Calculated results with some random noise added

Crystal	Symmetry	System	Theory	Result
beta-Ga2O3	C2/m	Al on Ga's site next to F on O's site	approximate DFT-HSE06	binding energy (positive if they attract) (Al_Ga(0) + F_O(+1) → Al_Ga–F_O(+1)) 0.28 eV
α-aluminium oxide	-	Ti_Al–F_O center	approximate DFT-HSE06	transition level above valence band (+2/+1) 3.4 eV